The following values are all machine-learning estimates of the named functional's results, rather than calculations or measurements. Some random noise has been added.

The surrogate HSE06 neutral-pair binding energy (positive when the pair is more stable than its separate neutral parts) for the Cl_S substitutional defect and an adsorbed H atom side by side in single-layer MoS2 is 1.2 eV.
Density functional theory with surrogate HSE06 puts the E<sub>bind</sub> for neutral defects (> 0 is attractive) for In<sub>Ca</sub>-C<sub>i</sub> in fluorite calcium fluoride at 5.14 eV.
The E_bind (positive means attraction) for neutral defects obtained with surrogate HSE06 for the (Pd_i + Si_Sn) complex in α-tin monoxide is 1.1 eV.
Question: For the F-Cu pair (F_O–Cu_Mg) in rock-salt magnesia, what is the binding energy (neutral pair from neutral constituents, positive = bound) in surrogate HSE06? Answer: 5.6 eV.
This section concerns a bromine dopant on an arsenic site next to a ruthenium dopant on an aluminum site in B3 AlAs, whose E_bind for neutral defects (positive = bound) in surrogate HSE06 is about 0.6 eV.
Estimated binding energy for the 1NN complex of the H_Mo substitutional defect with a vacant Te site in single-layer MoTe2 (remark: all defects neutral) (surrogate HSE06): 1.7 eV.
Our surrogate HSE06 estimate of the pair binding energy for a pair of adjacent defects in single-layer WSe2 comprising a single Cd atom replacing W and an added Cu atom on top of the layer (remark: all defects neutral) is 2.4 eV.
At the surrogate HSE06 level, the binding energy E_b (neutral pair from neutral constituents, energy released on pairing) for a Ca-for-B substitution paired with a Ge-for-B substitution in c-BN is 4.1 eV.
Surrogate HSE06 | Ga-site Fe next to the Li interstitial (Fe_Ga–Liᵢ) in zinc-blende GaSb (F4̄3m, no. 216) | Eb (> 0 is attractive) for neutral defects | 0.9 eV
With the surrogate HSE06 functional, the pairing energy for neutral pair from neutral constituents (positive means attraction) for the N-Sb pair ($\mathrm{N_{C}}$–$\mathrm{Sb_{C}}$) in 4H-silicon carbide (P6$_{3}$mc, #186) works out to 1.17 eV.
The table lists the surrogate HSE06 association energy (energy cost of separating the pair) for neutral defects for a vacancy of Se next to interstitial Au in 2H-WSe2 (P63/mmc) as 2.6 eV.
Within surrogate HSE06, the binding energy E_b (neutral defects, positive = bound) for interstitial C next to interstitial Zr in cubic BAs (F-43m) comes to about 2.6 eV.
The predicted complex binding energy for neutral pair from neutral constituents (positive = bound) for the carbon interstitial paired with a boron dopant on a magnesium site in MgO, using surrogate HSE06, is 5.75 eV.
For S substituting for Mo adjacent to an added Mo atom on top of the layer in single-layer MoTe2, we find the surrogate HSE06 pair stabilization energy (energy saved by combining two neutral defects into a neutral complex) to be about 2.8 eV.
